A fitted model's guesses for known or invented materials (not simulated directly)

Cu3Au(111) on BaO(001) (rock salt structure)
functional: ML-r²SCAN+rVV10 with HSE06 band edges
Schottky barrier to the conduction band: 1.80 eV

Ag3Y/a-HfO2 gate stack
functional: ML-DFT-r2SCAN
remark: a learned potential made the glass
work of separation W_sep without relaxation: 2.30 J/m^2

Zr4CoAu in P4/mcc
functional: ML-DFT-r2SCAN
plasma frequency: 2.43 eV

RbCaF3(110) on top of Ba3TiS5(001)
functional: ML-r²SCAN+rVV10
remark: this method failed a lab check
work of separation per unit area: 0.86 J/m^2

In2S5 in P2_1/c, temperature: 300 K
functional: ML-DFT-r2SCAN
isotopically pure κph: 1.04 W/mK

(110)-oriented Mg4SiP4 surface in P-43m
functional: ML-DFT-r2SCAN
ionisation energy: 4.72 eV

Th2COTe in Cccm
functional: ML-DFT-r2SCAN
r2SCAN-calculated ε_inf: 9.2

GdHf3Co6Si4Ge3 in Cm
functional: ML-DFT-r2SCAN
shear modulus G: 99 GPa